Estimated by a model fitted to DFT

cubic Lu2O3(110) with a cubic ScB12(110) overlayer | surrogate r²SCAN+rVV10 (remark: this method failed a lab check: work of separation) | work of separation W_sep: 2.84 J m⁻²
rhombohedral GeSb2Te4(0001) with a tetragonal Pd4Se(001) overlayer | surrogate r²SCAN+rVV10 (remark: this method failed a lab check: work of separation) | work of separation W_sep: 1.86 J m⁻²
cubic YIr2(111) with a cubic Cu3Au(111) overlayer | surrogate r²SCAN+rVV10 | work of separation W_sep: 3.29 J m⁻²
tetragonal Nb5Si3(100) with a cubic NbN(100) overlayer | surrogate r²SCAN+rVV10 | work of separation W_sep: 3.17 J m⁻²